Estimates for ideal, clean interfaces

formula, theory, remark, work of separation [J/m²]
tetragonal TiAl3(001)/rhombohedral Bi3Se4(0001) junction, estimated r2SCAN+rVV10, -, 2
Pm-3m CoAl(100) on P4/nmm ThOS(001), estimated r2SCAN+rVV10, this method failed a lab check: work of separation, 3.1
cubic FeNi3(111)/hexagonal AuSn(0001) junction, estimated r2SCAN+rVV10, -, 2.7
Ccce AuSn4(010) on P4/nmm BaHBr(001), estimated r2SCAN+rVV10, this method failed a lab check: work of separation, 0.3
R-3 ZnGeO3(0001) on F-43m GaSb(111)A, estimated r2SCAN+rVV10, -, 0.8
rhombohedral MoS2(0001)/orthorhombic Sr2Ta2O7(010) junction, estimated r2SCAN+rVV10, -, 0.4
bixbyite Lu2O3(100)/MoSi2-type OsAl2(001) junction, estimated r2SCAN+rVV10, -, 1.5
cubic HfRu(100)/tetragonal Zr3GeO8(001) junction, estimated r2SCAN+rVV10, this method failed a lab check: work of separation, 4.1
hexagonal close-packed Os(10-10)/cubic FeRh(111) junction, estimated r2SCAN+rVV10, -, 4.8
A15 Nb3Te(111)/rhombohedral Bi2Te3(0001) junction, estimated r2SCAN+rVV10, this method failed a lab check: work of separation, 2.1
rhombohedral RbIO3(11-20)/tetragonal SnO2(110) junction, estimated r2SCAN+rVV10, -, 0.9
cubic Li2AgSb(110)/rhombohedral SrZrN2(10-14) junction, estimated r2SCAN+rVV10, -, 0.8
Pnma La2TiO5(001) on F-43m ZnSe(110), estimated r2SCAN+rVV10, -, 1.2
Pm-3m Sc3InN(100) on Fm-3m YPo(100), estimated r2SCAN+rVV10, -, 1.5
CrB-type TaB(001)/hexagonal PtSb(10-10) junction, estimated r2SCAN+rVV10, -, 2.6
orthorhombic Ba3P4(100)/orthorhombic FeSe2(001) junction, estimated r2SCAN+rVV10, -, 1.4
tetragonal CuAl2(211)/tetragonal SrS2(112) junction, estimated r2SCAN+rVV10, this method failed a lab check: work of separation, 1.1
3C-Ag(100)/rhombohedral RbLuS2(10-14) junction, estimated r2SCAN+rVV10, this method failed a lab check: work of separation, 0.7
tetragonal NbPd3(101)/bct In(110) junction, estimated r2SCAN+rVV10, -, 3.1
tetragonal ZrS(001)/cubic ScB12(100) junction, estimated r2SCAN+rVV10, -, 2
cubic antiperovskite Sr3BiN(110)/rhombohedral CdCN2(01-12) junction, estimated r2SCAN+rVV10, -, 0.8
hexagonal Be(10-11)/cubic LaRh2(100) junction, estimated r2SCAN+rVV10, -, 3.5
Ir(111)/NaCl(001) interface, estimated r2SCAN+rVV10, this method failed a lab check: a work of adhesion's change between two substrates, 0.5
Rh(111)/YF3(111) interface, estimated r2SCAN+rVV10, this method failed a lab check: a work of adhesion's change between two substrates, 0.7